Surrogate-model predictions

O2 Zr1 in #137, Cr_i diffusion, tetragonal, q=0 by ML-r2SCAN → migration barrier 2.13 eV